ML estimates for possibly hypothetical materials (not calculations):

| Crystal | Functional | Remark | Energy of formation [eV atom⁻¹] |
|---|---|---|---|
| amorphous Ru31Ge23Se46 | ML-r2SCAN+rVV10 | a learned potential made the glass | -0.36 |
| Ti₀.₇Ta₀.₃O₁.₈₄N₀.₂ glass | ML-r2SCAN+rVV10 | a learned potential made the glass | -3.03 |
| Si₀.₅₉Ca₀.₄₁O₁.₁₂N₀.₃₂ glass | ML-r2SCAN+rVV10 | a learned potential made the glass | -2.74 |
| amorphous Ge56S11Se33 | ML-r2SCAN+rVV10 | a learned potential made the glass | -0.07 |
| P₄₃Te₄₉Se₈ glass (at.%) | ML-r2SCAN+rVV10 | a learned potential made the glass | 0.16 |
| (La₂O₃)₀.₅₆₅(Lu₂O₃)₀.₂₈₇(TiO₂)₀.₁₄₈ glass | ML-r2SCAN+rVV10 | a learned potential made the glass | -3.69 |
| (WO₃)₀.₅₉(SiO₂)₀.₂₁(MgO)₀.₁(ZrO₂)₀.₁ glass | ML-r2SCAN+rVV10 | a learned potential made the glass | -2.53 |
| amorphous Nb79Mg21 oxide | ML-r2SCAN+rVV10 | a learned potential made the glass | -2.88 |
| (TiO₂)₀.₇₅₃(ZnO)₀.₁₇₂(Ta₂O₅)₀.₀₇₅ glass | ML-r2SCAN+rVV10 | a learned potential made the glass | -3.07 |
| In₁₆Sb₈₄ glass (at.%) | ML-r2SCAN+rVV10 | a learned potential made the glass | 0.04 |
| (Nb₂O₅)₀.₅₁(La₂O₃)₀.₄₉ glass | ML-r2SCAN+rVV10 | a learned potential made the glass | -3.35 |
| amorphous As11S85Te4 | ML-r2SCAN+rVV10 | a learned potential made the glass | 0.07 |
| (TiO₂)₀.₄₆₈(HfO₂)₀.₃₆₃(Al₂O₃)₀.₁₇ glass | ML-r2SCAN+rVV10 | a learned potential made the glass | -3.42 |
| amorphous P58Ge8S26Te8 | ML-r2SCAN+rVV10 | a learned potential made the glass | -0.02 |
| Ga₅₃Ge₁₀Te₃₇ glass (at.%) | ML-r2SCAN+rVV10 | a learned potential made the glass | -0.14 |
| SiO₂–TiO₂ glass (81 mol% SiO₂, 19 mol% TiO₂) | ML-r2SCAN+rVV10 | a learned potential made the glass | -3.02 |
| amorphous Ti91Zn9 oxide | ML-r2SCAN+rVV10 | a learned potential made the glass | -3.18 |
| (SiO₂)₀.₈₉(PbO)₀.₁₁ glass | ML-r2SCAN+rVV10 | a learned potential made the glass | -2.86 |
| Ge₃₇Sb₄₂Se₂₁ glass (at.%) | ML-r2SCAN+rVV10 | a learned potential made the glass | 0.05 |
| Ni₅Si₁₂B₇₇N₆ glass (at.%) | ML-r2SCAN meta-GGA | a learned potential made the glass | 0.04 |
| Si₂₈Sb₂₀C₃₂H₂₀ glass (at.%, mass density 2.777 g cm⁻³) | ML-r2SCAN+rVV10 | a learned potential made the glass | 0.19 |
| (ZnO)₀.₈₀₄(In₂O₃)₀.₀₈₇(TiO₂)₀.₁₀₉ glass | ML-r2SCAN+rVV10 | a learned potential made the glass | -1.82 |
| Fe₈₂Si₄Sb₁₄ glass (at.%) | ML-r2SCAN meta-GGA | a learned potential made the glass | 0.11 |
| (SiO₂)₀.₅₂₉(SrO)₀.₃₂₂(Ga₂O₃)₀.₁₄₉ glass | ML-r2SCAN+rVV10 | a learned potential made the glass | -2.86 |
| Ta₁₆Ge₃₄Si₅₀ glass (at.%) | ML-r2SCAN meta-GGA | a learned potential made the glass | 0.21 |
| Hf₀.₆₄Si₀.₃₆O₁.₂₂N₀.₅₂ glass | ML-r2SCAN+rVV10 | a learned potential made the glass | -2.80 |
| (TiO₂)₀.₆₂₁(Ta₂O₅)₀.₁₅₉(Nb₂O₅)₀.₁₄₅(Al₂O₃)₀.₀₇₆ glass | ML-r2SCAN+rVV10 | a learned potential made the glass | -3.11 |
| amorphous Ti40Ni30Zr30 oxide | ML-r2SCAN+rVV10 | a learned potential made the glass | -3.09 |
| Ga₂₁In₄Ge₂₂Se₅₃ glass (at.%) | ML-r2SCAN+rVV10 | a learned potential made the glass | -0.37 |
| amorphous Nb42Ti40Si18 oxide | ML-r2SCAN+rVV10 | a learned potential made the glass | -3.02 |
| Ni₄₈Si₁₁B₄₁ glass (at.%) | ML-r2SCAN meta-GGA | a learned potential made the glass | -0.13 |
| amorphous P65B19Si16 | ML-r2SCAN meta-GGA | a learned potential made the glass | -0.08 |